monoclinic Y2PtIrTe8 (#10) was studied in ML-HSE06, where its predicted band gap equals 0.0 eV.
Within ML-HSE06, orthorhombic KHoIr2O8 (#60) (remark: 4f levels left out) is found to have a predicted band gap of 1.4 eV.
Ni8C3Ga2 (C2/m) was studied in ML-HSE06, where its predicted band gap equals 0.0 eV.
Within ML-HSE06, monoclinic Rb2K3NbI6 (#12) is found to have a predicted band gap of 1.8 eV.
Within ML-HSE06, cubic RbSbO3 (#201) is found to have a predicted band gap of 3.8 eV.
Within ML-HSE06, tetragonal Ca2CdWO6 (#87) is found to have a predicted band gap of 4.5 eV.
Within ML-DD-r²SCANH with spin-orbit coupling, monoclinic Sr7Ca5Pa6O27 (#12) is found to have a predicted band gap of 5.9 eV.
monoclinic RbKNaTlF6 (#14) was studied in ML-HSE06, where its predicted band gap equals 5.7 eV.
NaLaMgWN4 (Pc) was studied in ML-DD-r²SCANH with spin-orbit coupling, where its predicted band gap equals 4.1 eV.
Within ML-HSE06, RaAg6O4 (Pnna) is found to have a predicted band gap of 2.1 eV.
Within ML-HSE06, monoclinic Cs2LiInSb2 (#4) is found to have a predicted band gap of 1.3 eV.
Within ML-HSE06, hexagonal Ta2Sc6C7 (#187) is found to have a predicted band gap of 0.0 eV.
Within ML-HSE06, tetragonal Zr6Fe6Bi6As (#99) is found to have a predicted band gap of 0.0 eV.
Zr3InN (P4/mbm) was studied in ML-HSE06, where its predicted band gap equals 0.0 eV.
NaI (Fm-3m) was studied in ML-HSE06 with spin-orbit coupling, where its predicted band gap equals 4.5 eV.
Within ML-HSE06, monoclinic Ni2AlP (#14) is found to have a predicted band gap of 0.0 eV.